Estimated by a model fitted to DFT

| Compound | Space group | System | Theory | Remark | Result |
|---|---|---|---|---|---|
| o-HfO2 | Pca21 | Ag on the Hf site next to Re replacing a Hf atom | ML-HSE06 | shallow levels aren't counted | -2/-3 thermodynamic level (from VBM) 4.39 eV |
| bixbyite In2O3 | Ia-3 | Mo on In's site next to Si on In's site | ML-estimated HSE06 | shallow levels aren't counted | transition level for +4/+3 relative to the VBM 1.52 eV |
| hafnon, HfSiO4 | - | one Sr atom in place of a host Hf atom next to Re substituting for Si | ML-predicted HSE06 | shallow levels aren't counted | ε(+1/0) referenced to the valence band edge 2.93 eV |
| diamond cubic Si | Fd-3m | Cl_Si-Fe_i pair | estimated HSE06 | shallow levels aren't counted | transition level above valence band (+1/0) 0.84 eV |
| alpha-Al2O3 | - | As replacing an Al atom next to Be at an Al site | ML-estimated HSE06 | shallow levels aren't counted | ε(+1/-1) referenced to the valence band edge 4.33 eV |
| rutile SnO2 | - | Ga_Sn-Hf_Sn pair | estimated HSE06 | shallow levels aren't counted | 0/-1 ionization level above the VBM 0.83 eV |
| rutile TiO2 | - | Nb_Ti-Cu_i pair | ML-estimated HSE06 | shallow levels aren't counted | ε(+3/+2) − E_V 1.61 eV |
| wurtzite ZnO | - | Cd on Zn's site next to Sn on Zn's site | ML-HSE06 | shallow levels aren't counted | (+2/+1) level measured from the valence band maximum 2.32 eV |
| β-Ga2O3 | C2/m | complex of a vacancy on the Ga sublattice and Te substituting for O at nearest-neighbour separation | surrogate HSE06 | shallow levels aren't counted | thermodynamic charge transition level (+5/+3) from the valence band 1.08 eV |
| cubic BAs | - | Sn_B-As_i pair | ML-estimated HSE06 | shallow levels aren't counted | position of the +2/+1 level above the VBM 0.17 eV |
| sinoite (Si2N2O) | - | C substituting for O adjacent to Sc occupying one Si site | ML-estimated HSE06 | shallow levels aren't counted | thermodynamic charge transition level (-2/-3) from the valence band 4.58 eV |
| wurtzite GaN | - | Na at a site normally held by Ga next to In substituting for Ga | ML-HSE06 | shallow levels aren't counted | -1/-2 ionization level above the VBM 1.14 eV |
| monoclinic ZrO2 | P21/c | nearest-neighbour pair of one Al atom in place of a host Zr atom and the Na_Zr substitutional defect | ML-HSE06 | shallow levels aren't counted | -2/-4 thermodynamic level (from VBM) 2.17 eV |
| rhombohedral LaAlO3 | - | Hf_Al substitution paired with sulfur in place of one oxygen atom | ML-estimated HSE06 | shallow levels aren't counted | transition level above valence band (+5/+3) 0.91 eV |
| hexagonal La2O3 | - | nearest-neighbor pair of C substituting for La and C substituting for La | ML-estimated HSE06 | shallow levels aren't counted | energy of the -2/-4 transition above the valence band top 4.1 eV |
| HfZrO4 | Pc | Mg_Zr substitution next to a Si_O substitution, an ordered alloy | surrogate HSE06 | shallow levels aren't counted | transition level above valence band (+2/0) 3.39 eV |
| beta-Si3N4 | - | Si at a N site paired with a Te_N substitution | estimated HSE06 | shallow levels aren't counted | E(+2/0) − E_VBM 2.7 eV |
| zircon, ZrSiO4 | - | Hf on Zr's site next to N on O's site | ML-estimated HSE06 | shallow levels aren't counted | transition level above valence band (0/-1) 2.44 eV |
| CuAu-I ordered InGaAs2 | - | K_In-Na_i pair, an ordered alloy | surrogate HSE06 | shallow levels aren't counted | ε(0/-1) referenced to the valence band edge 0.04 eV |
| zinc-blende GaP | F-43m | nearest-neighbour pair of the Ga vacancy and the La-on-Ga substitution | surrogate HSE06 | shallow levels aren't counted | transition level for -1/-2 relative to the VBM 0.98 eV |
| bulk hexagonal BN | - | nearest-neighbour pair of Be at an interstitial site and substitutional F on the N site | ML-estimated HSE06 | shallow levels aren't counted | thermodynamic charge transition level (-1/-2) from the valence band 5.37 eV |
| germanium | - | arsenic substituting for germanium paired with a copper interstitial | ML-HSE06 | shallow levels aren't counted | +2/0 charge-state transition energy above the VBM 0.55 eV |
| cubic Sc2O3 | Ia-3 | P-on-Sc substitution adjacent to C at an interstitial site | surrogate HSE06 | shallow levels aren't counted | transition level above valence band (+4/+2) 2.4 eV |
| wurtzite AlN | - | Br_N-Ge_Al pair | ML-HSE06 | shallow levels aren't counted | ε(+3/+1) referenced to the valence band edge 2.95 eV |